Rough figures, taken from calculations and perturbed at random

We ran approximate HSE06 on a complex of a vacant Si site and interstitial F in 4H-SiC (remark: v_Si–F_i can rearrange into a lower defect) and found that its location of ε(-1/-2) above the valence band edge is 2.05 eV.
We ran approximate HSE06 on a single Hf atom replacing Si adjacent to Mg substituting for Si in beta-Si3N4 (P63/m) and found that its location of ε(-1/-2) above the valence band edge is 0.64 eV.
When substitutional Sr on the Hf site and F at a site normally held by O on neighbouring sites in baddeleyite-type HfO2 is calculated with approximate HSE06 (remark: at or just beyond a band edge in HSE06), the ε(-1/-2) referenced to the valence band edge is 5.72 eV.
We ran approximate HSE06 on the V_N-V_Si complex in Si2N2O (Cmc21) (remark: v_N–v_Si can rearrange into a lower defect) and found that its energy of the +1/0 transition above the valence band top is 0.78 eV.
We ran approximate HSE06 on Sr on Hf's site next to Ti on Hf's site in HfZrO4 (Pc) (an ordered alloy) (remark: the host may rearrange around Sr_Hf–Ti_Hf(0)) and found that its transition level above valence band (0/-2) is 1.42 eV.
When Si in place of one Al atom paired with a Si atom occupying an Al site in θ-Al2O3 is calculated with approximate HSE06, the position of the 0/-2 level above the VBM is 5.86 eV.
We ran approximate HSE06 on Sr in place of one La atom beside a Hf atom occupying a La site in hexagonal La2O3 (P-3m1) and found that its (+1/0) level measured from the valence band maximum is 0.46 eV.
We ran approximate HSE06 on N on O's site next to Ti on Hf's site in hafnon, HfSiO4 (remark: N_O–Ti_Hf(+5) may not be converged; N_O–Ti_Hf(+4) may not be converged; the host may rearrange around N_O–Ti_Hf(+4); the host may rearrange around N_O–Ti_Hf(+5)) and found that its transition level above valence band (+5/+4) is 0.3 eV.
We ran approximate HSE06 on Sn on In's site next to interstitial F in bixbyite In2O3 (Ia-3) (remark: Sn_In–F_i(+1) is lower with its parts further apart) and found that its +1/0 thermodynamic level (from VBM) is 0.2 eV.
We ran approximate HSE06 on an empty Zn lattice site and N occupying one O site on neighbouring sites in wurtzite ZnO (remark: N_O–v_Zn(+3) can rearrange into a lower defect; N_O–v_Zn can rearrange into a lower defect) and found that its +3/+1 thermodynamic level (from VBM) is 1.37 eV.
We ran approximate HSE06 on a complex of a vacant silicon site and interstitial hydrogen in zircon-type ZrSiO4 (remark: the host may rearrange around v_Si–H_i(+1); the host may rearrange around v_Si–H_i(0)) and found that its transition level for +1/0 relative to the VBM is 2 eV.
When the As_Si-V_Ge pair in SiGe, ordered as zinc blende (the real alloy is random) is calculated with approximate HSE06 (remark: As_Si–v_Ge(-2) can rearrange into a lower defect; As_Si–v_Ge(-3) can rearrange into a lower defect; at or just beyond a band edge in HSE06), the transition level above valence band (-2/-3) is 1.13 eV.
When a complex of Ag at a site normally held by Zn and Na occupying one Zn site at nearest-neighbour separation in zinc-blende ZnS is calculated with approximate HSE06 (remark: the host may rearrange around Ag_Zn–Na_Zn(+1)), the transition level above valence band (+1/0) is 0.09 eV.
When carbon replacing a silicon atom paired with hafnium in place of one silicon atom in α-quartz SiO2 is calculated with approximate HSE06 (remark: C_Si–Hf_Si can rearrange into a lower defect), the +1/0 ionization level above the VBM is 1.12 eV.
When B on the N sublattice adjacent to B substituting for N in h-BN (P63/mmc) is calculated with approximate HSE06, the +1/0 level, VBM-referenced is 0.22 eV.
When Zn on the Si sublattice in the first coordination shell of O at an interstitial site in silicon is calculated with approximate HSE06, the 0/-1 charge-state transition energy above the VBM is 0.96 eV.